1. ordered LaIn0.5Al0.5O3 [P2_1/c]: ML-HSE06 hybrid DFT low-frequency dielectric constant 24
2. barium strontium fluoride (BaSr2F6) [P4/mmm], (201) slab: ML-r2SCAN meta-GGA surface energy γ 0.4 J/m^2